# Output of a DFT surrogate (not calculations)

formula & space group & method & remark & result \\
\hline
In0.3125Ga0.6875As0.75Sb0.25/MgS0.5Se0.375Te0.125 on InP(001) & - & ML-HSE06 + spin-orbit coupling & this method failed a lab check & electron barrier from the first layer into the second 0.95 eV \\
Ba$_{7}$V$_{4}$O$_{17}$ & R$\bar{3}$m & ML-r2SCAN+rVV10 & - & shear modulus 31.8 GPa \\